## β-Al1.5Ga0.5O3/β-Al1.25In0.5Ga0.25O3 on β-Ga2O3(001)
an ML model of a dielectric-dependent hybrid+SOC results
remark: this method failed a lab check
conduction band discontinuity ΔEc (positive if higher in β-Al1.25In0.5Ga0.25O3): -0.80 eV

## La0.5Y0.5Al0.5In0.5O3/NaTa0.5Sb0.5O3 heterojunction, (001) orientation, at the in-plane lattice constant of K0.5Ag0.5NbO3
an ML model of a dielectric-dependent hybrid+SOC results
remark: this method failed a lab check
conduction band discontinuity ΔEc (positive if higher in NaTa0.5Sb0.5O3): -1.63 eV

## β-Al1.25In0.5Ga0.25O3/β-(Al0.375Ga0.625)2O3 heterojunction, (010) orientation, at the in-plane lattice constant of β-Al0.5Ga1.5O3
an ML model of a dielectric-dependent hybrid+SOC results
remark: this method failed a lab check
conduction band discontinuity ΔEc (positive if higher in β-Al0.75Ga1.25O3): 0.45 eV

## BiGaO3/NaSbO3 heterojunction, (001) orientation, at the in-plane lattice constant of PrScO3
an ML model of a dielectric-dependent hybrid+SOC results
remark: this method failed a lab check
conduction band discontinuity ΔEc (positive if higher in NaSbO3): -1.59 eV